* a-(TiO₂)₀.₇₅₈(HfO₂)₀.₁₈₉(La₂O₃)₀.₀₅₃: ML-r²SCAN (remark: a learned potential made the glass) static dielectric constant 27.9
* amorphous Ge30In23Se47: ML-r²SCAN (remark: a learned potential made the glass) static dielectric constant 24.7
* a-(SnO₂)₀.₇₄₂(In₂O₃)₀.₂₅₈: ML-r²SCAN (remark: a learned potential made the glass) static dielectric constant 15.3
* a-(TiO₂)₀.₆₇₅(La₂O₃)₀.₃₂₅: ML-r²SCAN (remark: a learned potential made the glass) static dielectric constant 24.9
* a-(K₂O)₀.₂₈₂(HfO₂)₀.₅(MgO)₀.₂₁₈: ML-r²SCAN (remark: a learned potential made the glass) static dielectric constant 11.9
* amorphous Hf65Zr31Si4 oxynitride with 20% N: ML-r²SCAN (remark: a learned potential made the glass) static dielectric constant 22.5
* a-Zr₁₈Ag₁₅In₉Te₅₈ (at.%): ML-r²SCAN (remark: a learned potential made the glass) static dielectric constant 24.7
* a-(In₂O₃)₀.₂₅₈(ZnO)₀.₅₀₃(SiO₂)₀.₂₃₉: ML-r²SCAN (remark: a learned potential made the glass) static dielectric constant 12.4